Ge/Ga0.125In0.875P grown on In0.375Ga0.625As(001) was studied in ML-HSE06 with spin–orbit coupling (remark: this method failed a lab check), where its electron barrier from the first layer into the second equals 0.16 eV.

Within ML-r²SCAN+rVV10, a bilayer of TiTeS (remark: this method failed a lab check) is found to have a work of separation of 0.319 J/m².

Within ML-r2SCAN, Tl3Lu on top of a-HfO2 (remark: a learned potential made the glass; this method failed a lab check) is found to have an effective work function of 3.42 eV.

Within ML-r²SCAN+rVV10, I4/mmm MoSi2(001) on Fm-3m CaF2(110) (remark: this method failed a lab check) is found to have a work of separation of 0.62 J/m².

A Cl_O center in Ca2O10Si2SnTi in P-1 was studied in ML-HSE06 (remark: further charges may be stable), where its transition level above valence band (+1/0) equals 3.97 eV.

CuNO6Te2Y in P2_1/c was studied in ML-r²SCAN+U, where its estimated band gap equals 2.17 eV.

Within ML-r2SCAN, BGe3Th5 in P6_3/mcm is found to have an energy of formation of -0.65 eV/atom.

C2CrDy in Amm2 was studied in ML-r²SCAN, quasi-harmonic to first order, where its mean linear thermal expansion at 300 K by r2SCAN equals 6.9 10⁻⁶/K.